Be$_2$CuGaHg$_2$Te$_6$ [C2, monoclinic] was studied in ML-hybrid DFT (HSE06), where its estimated least direct gap equals 1.5 eV.
Ba2Hf3Si9O26 [P-1] was studied in ML-GW (G₀W₀@r2SCAN), where its estimated least direct gap equals 8.3 eV.
Within ML-r2SCAN+U, CaLa$_2$O$_6$Pb [P$\bar{1}$, triclinic] is found to have an estimated least direct gap of 2.9 eV.
Within ML-hybrid DFT (HSE06), Ba4Al5SiAsO12 [I-4] is found to have an estimated least direct gap of 3.0 eV.
Within ML-hybrid DFT (HSE06), Sb$_2$Se$_6$Sn$_3$ [P$\bar{3}$, trigonal] is found to have an estimated least direct gap of 0.7 eV.
Within ML-hybrid DFT (HSE06), Nd4Si2O7Te2S [I41/amd] (remark: 4f levels left out) is found to have an estimated least direct gap of 2.7 eV.
K3Sc2In2I6Br3 [P21] was studied in ML-r2SCAN+rVV10, where its estimated least direct gap equals 1.8 eV.
Zn$_2$As$_2$O$_7$ (zinc pyroarsenate) [C2/m, monoclinic] was studied in ML-DFT (r2SCAN), where its estimated least direct gap equals 3.0 eV.
Ge9H10As4O3 [P-1] was studied in ML-r2SCAN+rVV10, where its estimated least direct gap equals 2.0 eV.
Bi$_3$Mn$_2$S$_7$SbSe [P2$_1$/m, monoclinic] was studied in ML-r2SCAN+rVV10, where its estimated least direct gap equals 0.9 eV.
Within ML-hybrid DFT (HSE06), AsHgNaRbSbSr [Pmc2$_1$, orthorhombic] is found to have an estimated least direct gap of 0.5 eV.
Within ML-hybrid DFT (HSE06), Ba3MgO5 [I4/mcm] is found to have an estimated least direct gap of 3.5 eV.
KNpO$_4$Rb$_2$ [C2/m, monoclinic] was studied in ML-DFT (r2SCAN), where its estimated least direct gap equals 1.3 eV.
AgAsCaS$_4$ [I$\bar{4}$, tetragonal] was studied in ML-hybrid DFT (HSE06), where its estimated least direct gap equals 2.9 eV.
Within ML-r2SCAN+rVV10, CsMo$_3$O$_8$Y [R$\bar{3}$m, rhombohedral] is found to have an estimated least direct gap of 0.8 eV.
Within ML-r2SCAN+rVV10, K5Er2ZnCl13 [P4] (remark: 4f levels left out) is found to have an estimated least direct gap of 5.0 eV.
Be$_3$C$_3$Ga$_2$ [Cmmm, orthorhombic] was studied in ML-hybrid DFT (HSE06), where its estimated least direct gap equals 1.6 eV.
Cs$_3$F$_6$Rb$_2$Tl [C2/m, monoclinic] was studied in ML-r2SCAN+rVV10, where its estimated least direct gap equals 4.7 eV.
Within ML-r2SCAN+rVV10, Ag$_2$BaLa$_2$Se$_6$Sr [P1, triclinic] is found to have an estimated least direct gap of 1.9 eV.
O$_5$Ra$_4$Sr [R$\bar{3}$m, rhombohedral] was studied in ML-hybrid DFT (HSE06), where its estimated least direct gap equals 3.4 eV.
Na$_6$O$_8$Zn$_2$ [P$\bar{1}$, triclinic] was studied in ML-hybrid DFT (HSE06), where its estimated least direct gap equals 3.3 eV.
Fr$_2$NbO$_4$Tl [Imm2, orthorhombic] was studied in ML-hybrid DFT (HSE06), where its estimated least direct gap equals 5.0 eV.
KAlP2S7 [C2] was studied in ML-hybrid DFT (HSE06), where its estimated least direct gap equals 3.5 eV.
ordered Mg$_{0.25}$Zn$_{0.75}$Se [P$\bar{4}$3m, cubic] was studied in ML-DFT (r2SCAN), where its estimated least direct gap equals 2.1 eV.